{"formula": "ZnNaH3", "sg": "#221", "xc": "ML-r2SCAN", "strongest infrared line [cm-1]": 945}
{"formula": "AlB3O6", "sg": "#194", "xc": "ML-r2SCAN", "strongest infrared line [cm-1]": 1405}
{"formula": "CaAuTiNbO6", "sg": "R3", "xc": "ML-r2SCAN", "strongest infrared line [cm-1]": 293}
{"formula": "MoCa3O6", "sg": "#14", "xc": "ML-PBEsol+U", "strongest infrared line [cm-1]": 459}
{"formula": "ScBaO2", "sg": "#166", "xc": "ML-r2SCAN", "strongest infrared line [cm-1]": 280}
{"formula": "Sn4Li2O9", "sg": "#12", "xc": "ML-r2SCAN", "strongest infrared line [cm-1]": 457}
{"formula": "double perovskite TaInCa2O6", "xc": "ML-r2SCAN", "strongest infrared line [cm-1]": 400}
{"formula": "Hg2PO4Cd", "sg": "#14", "xc": "ML-r2SCAN+U and HSE06", "strongest infrared line [cm-1]": 1025}
{"formula": "Sr2Cu3FeO5", "sg": "Cmcm", "xc": "ML-r2SCAN+U and HSE06", "strongest infrared line [cm-1]": 519}
{"formula": "Mn3Rb2Fr4F18", "sg": "#1", "xc": "ML-r2SCAN and HSE06", "strongest infrared line [cm-1]": 628}
{"formula": "MnCs2SiO4", "sg": "#7", "xc": "ML-r2SCAN+U and HSE06", "strongest infrared line [cm-1]": 922}
{"formula": "ZnKPO4", "sg": "#51", "xc": "ML-r2SCAN", "strongest infrared line [cm-1]": 1062}